crystal	space group	case	theory	remark	result
CuAl on top of SiGe(100)	-	-	ML-r2SCAN with HSE06 band edges	this method failed a lab check	n-type Schottky barrier height 0.67 eV
HfO2 with a Pd3Ta metal gate	-	-	ML-r²SCAN	a learned potential made the glass; this method failed a lab check	eWF 4.31 eV
Ba2 Mg1 O7 Si2	C2/c, No. 15	N_O center	ML-HSE	further charges may be stable	(0/+1) level relative to the valence band maximum 0.86 eV
Mo	Pm-3n	dilute Al solute	ML-r²SCAN	-	heat of solution with respect to the pure elemental solute -0.65 eV